Surrogate-model predictions for possibly hypothetical materials:

| Compound | Space group | Theory | Effective mass of electrons [m_e] |
|---|---|---|---|
| Cs3Ca2NpSe6 | C2/m | ML-r²SCAN+rVV10 | 4.2 |
| Rb3Ca(RuO4)2 | C2/m, no. 12 | ML-r2SCAN | 10.4 |